crystal & space group & theory & remark & highest-frequency Γ mode without LO–TO splitting [cm-1] \\
\hline
CaRaGaGeN & P21/m & ML-r2SCAN+rVV10 & without LO-TO splitting & 618 \\
Sr$_{3}$MoO$_{6}$ & No. 14 & ML-r²SCAN & without LO-TO splitting & 761 \\